Estimates for ideal, clean interfaces

P63/mmc Ho(10-10) on Pm-3m Ba3SnO(100) by ML-estimated r2SCAN+rVV10 → work of separation 1.52 J/m²
film of Os(0001) on ZnGeP2(100) by ML-estimated r2SCAN+rVV10 (remark: this method failed a lab check: work of separation) → work of separation 2.83 J/m²
P-6m2 ZrTe(11-20) on Pmmn Cu3Ge(001) by ML-estimated r2SCAN+rVV10 → work of separation 1.51 J/m²
Pnma GeSe(100) on P63/mmc BaAgP(0001) by ML-estimated r2SCAN+rVV10 → work of separation 0.68 J/m²
film of Cu3Al(021) on La2O2S(0001) by ML-estimated r2SCAN+rVV10 (remark: this method failed a lab check: work of separation) → work of separation 1.06 J/m²
Pm-3m YMg(100) on Pm-3m Ba3SnO(100) by ML-estimated r2SCAN+rVV10 → work of separation 1.72 J/m²
film of ZrRh3(110) on Ir3Si(110) by ML-estimated r2SCAN+rVV10 → work of separation 4.84 J/m²
film of HfMo2(100) on Cs2TeBr6(100) by ML-estimated r2SCAN+rVV10 (remark: this method failed a lab check: work of separation) → work of separation 0.72 J/m²
film of NbAu2(10-11) on ScGe(111) by ML-estimated r2SCAN+rVV10 → work of separation 2.56 J/m²
film of KF(100) on ZrCoBi(100) by ML-estimated r2SCAN+rVV10 → work of separation 0.51 J/m²
film of NbRh3(100) on PbS(100) by ML-estimated r2SCAN+rVV10 (remark: this method failed a lab check: work of separation) → work of separation 2.29 J/m²
Pmmn RuB2(110) on P21/c HfO2(11-1) by ML-estimated r2SCAN+rVV10 (remark: this method failed a lab check: work of separation) → work of separation 1.46 J/m²
P4/mmm TiAl(110) on P63/mmc AuSn(10-10) by ML-estimated r2SCAN+rVV10 → work of separation 2.25 J/m²
CoAl(110) on a TiSi2(111) (C49 type) substrate by ML-estimated r2SCAN+rVV10 (remark: this method has passed no lab check, and failed one on pairs that react) → work of separation 3.12 J/m²
film of SrRuO3(010) on Pt2Si(100) by ML-estimated r2SCAN+rVV10 → work of separation 2.04 J/m²
K(110) on a Si-ended W5Si3-type W5Si3(110) substrate by ML-estimated r2SCAN+rVV10 (remark: this method has passed no lab check, and failed one on pairs that react) → work of separation 1.04 J/m²
film of BaMoO3(111) on Au(100) by ML-estimated r2SCAN+rVV10 → work of separation 2.75 J/m²
film of Fe(110) on Nb3Pt(100) by ML-estimated r2SCAN+rVV10 → work of separation 4.49 J/m²
film of Ti2GaC(0001) on SiC(111)B [F-43m] by ML-estimated r2SCAN+rVV10 (remark: this method failed a lab check: work of separation) → work of separation 6.45 J/m²
film of SrTiO3(110) on Rb2O(110) by ML-estimated r2SCAN+rVV10 → work of separation 0.74 J/m²
film of Hf2Te(001) on V2C(110) by ML-estimated r2SCAN+rVV10 → work of separation 2.3 J/m²
film of FeAl3Si2(100) on ZrSiO4(110) by ML-estimated r2SCAN+rVV10 (remark: this method failed a lab check: work of separation) → work of separation 1.25 J/m²
film of Zr2InN(10-10) on Sr2Ge(100) by ML-estimated r2SCAN+rVV10 (remark: this method failed a lab check: work of separation) → work of separation 0.79 J/m²
film of MgI2(0001) on Rb2PtS2(001) by ML-estimated r2SCAN+rVV10 → work of separation 0.25 J/m²
film of β-Co(100) on Fe2B(211) by ML-estimated r2SCAN+rVV10 → work of separation 4.69 J/m²
P63/mmc Ti2AlN(10-10) on Im-3m Na(110) by ML-estimated r2SCAN+rVV10 → work of separation 0.78 J/m²
film of HoTl(111) on ThRh3(111) by ML-estimated r2SCAN+rVV10 → work of separation 3.16 J/m²
Pa-3 PdSb2(100) on Cmcm BaPd(010) by ML-estimated r2SCAN+rVV10 → work of separation 1.72 J/m²
Pt3Sn(111) on a tugarinovite-type WO2(100) substrate by ML-estimated r2SCAN+rVV10 (remark: this method has passed no lab check, and failed one on pairs that react) → work of separation 1.9 J/m²
film of Rh(110) on trigonal La2O3(01-11) by ML-estimated r2SCAN+rVV10 (remark: this method failed a lab check: work of separation) → work of separation 1.55 J/m²
film of AlB2(0001) on Ta2N(0001) by ML-estimated r2SCAN+rVV10 → work of separation 7.01 J/m²
P21/c Pt5Se4(001) on P6/mmm ThNi2(10-10) by ML-estimated r2SCAN+rVV10 → work of separation 2.62 J/m²